# Machine-learning estimates for known or invented materials

We ran ML-r²SCAN+rVV10 on AlCuBi₂S₅ (Pnma, No. 62) and found that its calculated density is 5.59 g/cm^3.

When ScCrP₅Os (P1̄, No. 2) is calculated with ML-r2SCAN, the μ_0M_s is 0.002 T.

We ran ML-r2SCAN on a neutral Fe vacancy (V_Fe) in Pt₃Fe (P6₃/mmc, No. 194) (Fe-rich) and found that its E_f (unrelaxed) is 1.74 eV.

We ran ML-r2SCAN on Sc₂Sb (P4/mmm, No. 123) and found that its Poisson ratio (ν) is 0.250.

When Ir (111) bonded to YB₆ (111) (calcium hexaboride structure) is calculated with ML-r²SCAN+rVV10 (remark: this method failed a lab check), the Young contact angle θ_Y is 85 degrees.

When Y4IrZn2Ga (R-3m) is calculated with ML-r2SCAN, the ε″ (interband, 1.25 eV) is 20.2.

We ran ML-r2SCAN on CdZn₃I₈O₂₄ (C2, No. 5) and found that its magnitude of the hydrostatic piezoelectric coefficient d_h is 21.69 pC/N.

We ran ML-r²SCAN+rVV10 on amorphous Ba22Te78 (remark: a learned potential made the glass) and found that its mean coordination number (MCN) is 3.5.

We ran ML-r²SCAN+rVV10 with HSE06 band edges on NaTl-type LiGa (100) on a rhombohedral LaCuO₂ (011̄2) substrate (remark: this method failed a lab check) and found that its p-type Schottky barrier is 2.72 eV.

When AlTl2InAs4 (P-1) is calculated with ML-r2SCAN, the modulus of elasticity in tension is 59 GPa.

When the (001) surface of SrSc2S4 (Pnma) is calculated with ML-r²SCAN+rVV10, the predicted energy gap at the surface is 1.73 eV.

We ran ML-r2SCAN on Rh₃Ca₂As₃ (Immm, No. 71) and found that its Q_LSP (−ε′/ε″) at 633 nm is 0.08.